Machine-learning estimates, not calculations

{"formula": "BaPd (010) deposited on ferroelectric orthorhombic HfO2 (100)", "xc": "estimated r2SCAN+rVV10", "remark": "this method failed a lab check: work of separation", "work of separation W_sep [J/m^2]": 0.84}
{"formula": "RbF (100) deposited on PbBrF (001)", "xc": "estimated r2SCAN+rVV10", "work of separation W_sep [J/m^2]": 0.16}
{"formula": "NdZn (100) deposited on β-W (100)", "xc": "estimated r2SCAN+rVV10", "work of separation W_sep [J/m^2]": 3.99}
{"formula": "YGe (010) deposited on YF3 (010)", "xc": "estimated r2SCAN+rVV10", "remark": "this method failed a lab check: work of separation", "work of separation W_sep [J/m^2]": 0.76}
{"formula": "P-3m1 SiTe2(10-10) on P-1 HfZrO4(101) [baddeleyite (-101)]", "xc": "estimated r2SCAN+rVV10", "remark": "this method failed a lab check: work of separation", "work of separation W_sep [J/m^2]": 0.45}
{"formula": "Ti5Al2C3 (0001) deposited on CaSO4 (001)", "xc": "estimated r2SCAN+rVV10", "remark": "this method failed a lab check: work of separation", "work of separation W_sep [J/m^2]": 0.92}
{"formula": "Li (100) deposited on NiSb (10-11)", "xc": "estimated r2SCAN+rVV10", "work of separation W_sep [J/m^2]": 2.01}
{"formula": "MnGa (001) deposited on Mo3Al2C (100)", "xc": "estimated r2SCAN+rVV10", "work of separation W_sep [J/m^2]": 3.97}
{"formula": "ferroelectric orthorhombic ZrO2 (210) deposited on BaGeF6 (11-20)", "xc": "estimated r2SCAN+rVV10", "work of separation W_sep [J/m^2]": 0.57}
{"formula": "YGe (001) deposited on BiF3 (010)", "xc": "estimated r2SCAN+rVV10", "remark": "this method failed a lab check: work of separation", "work of separation W_sep [J/m^2]": 1.71}
{"formula": "Al (001) coating on scheelite-structured CaWO4 (001)", "xc": "estimated r2SCAN+rVV10", "remark": "this method failed a lab check: a work of adhesion's change between two substrates", "work of separation W_sep [J/m^2]": 0.55}
{"formula": "Ti3O (10-10) deposited on Tb (10-11)", "xc": "estimated r2SCAN+rVV10", "work of separation W_sep [J/m^2]": 3.02}
{"formula": "Hf2Ge (101) deposited on AlGaN2 (100) [wurtzite (11-20)]", "xc": "estimated r2SCAN+rVV10", "remark": "this method failed a lab check: work of separation", "work of separation W_sep [J/m^2]": 2.49}
{"formula": "Y4C5 (100) deposited on CoPt (101)", "xc": "estimated r2SCAN+rVV10", "work of separation W_sep [J/m^2]": 2.2}
{"formula": "MnPt (101) deposited on YGe3 (010)", "xc": "estimated r2SCAN+rVV10", "work of separation W_sep [J/m^2]": 2.98}
{"formula": "Ni5Ge3 (100) deposited on HfC (100)", "xc": "estimated r2SCAN+rVV10", "work of separation W_sep [J/m^2]": 3.18}
{"formula": "WSi2 (001) deposited on TiW (100) [bcc (100)]", "xc": "estimated r2SCAN+rVV10", "work of separation W_sep [J/m^2]": 5.38}
{"formula": "YZn (110) deposited on KTbS2 (0001)", "xc": "estimated r2SCAN+rVV10", "remark": "this method failed a lab check: work of separation", "work of separation W_sep [J/m^2]": 0.38}
{"formula": "Pt3Te4 (0001) deposited on SrGd2O4 (100)", "xc": "estimated r2SCAN+rVV10", "remark": "this method failed a lab check: work of separation", "work of separation W_sep [J/m^2]": 0.44}
{"formula": "Pm-3m YbHg(100) on Fm-3m Rb2PbCl6(100)", "xc": "estimated r2SCAN+rVV10", "remark": "this method failed a lab check: work of separation", "work of separation W_sep [J/m^2]": 3.04}
{"formula": "TaS2 (0001) deposited on RbCl (100)", "xc": "estimated r2SCAN+rVV10", "remark": "this method failed a lab check: work of separation", "work of separation W_sep [J/m^2]": 0.25}
{"formula": "La4Ti3O12 (01-12) deposited on rhombohedral LaAlO3 (10-11)", "xc": "estimated r2SCAN+rVV10", "work of separation W_sep [J/m^2]": 2.09}
{"formula": "Al (111) coating on ZrO2 (110) (polar orthorhombic hafnia type)", "xc": "estimated r2SCAN+rVV10", "remark": "this method failed a lab check: a work of adhesion's change between two substrates", "work of separation W_sep [J/m^2]": 1.44}
{"formula": "PrH2 (111) deposited on WC (10-11)", "xc": "estimated r2SCAN+rVV10", "work of separation W_sep [J/m^2]": 2.77}
{"formula": "LaGa2 (0001) deposited on Cr (111)", "xc": "estimated r2SCAN+rVV10", "work of separation W_sep [J/m^2]": 4.06}
{"formula": "Ti2N (210) deposited on CuCl (110)", "xc": "estimated r2SCAN+rVV10", "remark": "this method failed a lab check: work of separation", "work of separation W_sep [J/m^2]": 2.31}
{"formula": "HfS2 (0001) deposited on Cs2HgO2 (110)", "xc": "estimated r2SCAN+rVV10", "work of separation W_sep [J/m^2]": 0.29}
{"formula": "hexagonal Co (10-10) deposited on TiSi (110)", "xc": "estimated r2SCAN+rVV10", "work of separation W_sep [J/m^2]": 3.42}
{"formula": "P6/mmm YCo5(10-10) on R-3c Zr3O(11-23)", "xc": "estimated r2SCAN+rVV10", "work of separation W_sep [J/m^2]": 4.95}
{"formula": "TiAl3 (101) deposited on NbRuSb (110)", "xc": "estimated r2SCAN+rVV10", "remark": "this method failed a lab check: work of separation", "work of separation W_sep [J/m^2]": 2.95}
{"formula": "TmAu (110) deposited on Ti2AlN (0001)", "xc": "estimated r2SCAN+rVV10", "work of separation W_sep [J/m^2]": 3.23}
{"formula": "Ta2B (211) deposited on ScAl3 (100)", "xc": "estimated r2SCAN+rVV10", "work of separation W_sep [J/m^2]": 3.48}